GaAs/InxGa1−xAs (x = 0.3125) grown on AlAs0.875P0.125(001) was studied in ML-HSE06 with spin–orbit coupling (remark: this method failed a lab check), where its VBO (GaAs − In0.3125Ga0.6875As) equals -0.14 eV.
Within ML-HSE06 with spin–orbit coupling, ZnO/InxAl1−xN (x = 0.125) grown on ZnO(0001) (remark: this method failed a lab check) is found to have a VBO (ZnO − In0.125Al0.875N) of 0.44 eV.
InxGa1−xAs (x = 0.8125)/AlAs1−xSbx (x = 0.9375) grown on In0.75Ga0.25P(110) was studied in ML-HSE06 with spin–orbit coupling (remark: this method failed a lab check), where its VBO (In0.8125Ga0.1875As − AlAs0.0625Sb0.9375) equals -0.35 eV.
InxGa1−xAs (x = 0.25)/In0.4375Al0.5625As0.1875Sb0.8125 grown on AlAs0.375Sb0.625(001) was studied in ML-HSE06 with spin–orbit coupling (remark: this method failed a lab check), where its VBO (In0.25Ga0.75As − In0.4375Al0.5625As0.1875Sb0.8125) equals -0.35 eV.
Within ML-HSE06 with spin–orbit coupling, InxGa1−xSb (x = 0.1875)/GaAs1−xSbx (x = 0.25) grown on GaSb(001) (remark: this method failed a lab check) is found to have a VBO (In0.1875Ga0.8125Sb − GaAs0.75Sb0.25) of 0.18 eV.
In0.375Ga0.625As0.5625Sb0.4375/GaSb grown on In0.8125Ga0.1875As0.3125P0.6875(001) was studied in ML-HSE06 with spin–orbit coupling (remark: this method failed a lab check), where its VBO (In0.375Ga0.625As0.5625Sb0.4375 − GaSb) equals -0.36 eV.
In0.1875Al0.5625Ga0.25P/Al0.5Ga0.5As0.75P0.25 grown on GaAs(110) was studied in ML-HSE06 with spin–orbit coupling (remark: this method failed a lab check), where its VBO (In0.1875Al0.5625Ga0.25P − Al0.5Ga0.5As0.75P0.25) equals -0.35 eV.
Within ML-HSE06 with spin–orbit coupling, InxGa1−xP (x = 0.5625)/Si1−xGex (x = 0.875) grown on GaAs(110) (remark: this method failed a lab check) is found to have a VBO (In0.5625Ga0.4375P − Si0.125Ge0.875) of -0.90 eV.
Within ML-HSE06 with spin–orbit coupling, Ge/GaAs1−xSbx (x = 0.4375) grown on Ge(110) (remark: this method failed a lab check) is found to have a VBO (Ge − GaAs0.5625Sb0.4375) of 0.00 eV.
Within ML-HSE06 with spin–orbit coupling, GaAs1−xPx (x = 0.625)/In0.0625Al0.9375As0.9375P0.0625 grown on Al0.625Ga0.375P(001) (remark: this method failed a lab check) is found to have a VBO (GaAs0.375P0.625 − In0.0625Al0.9375As0.9375P0.0625) of 0.15 eV.
InAs/In0.5625Al0.1875Ga0.25As grown on GaAs(001) was studied in ML-HSE06 with spin–orbit coupling (remark: this method failed a lab check), where its VBO (InAs − In0.5625Al0.1875Ga0.25As) equals 0.25 eV.
Al0.5Ga0.5As0.25Sb0.75/In0.6875Ga0.3125As0.6875P0.3125 grown on In0.125Al0.875Sb(001) was studied in ML-HSE06 with spin–orbit coupling (remark: this method failed a lab check), where its VBO (Al0.5Ga0.5As0.25Sb0.75 − In0.6875Ga0.3125As0.6875P0.3125) equals 0.20 eV.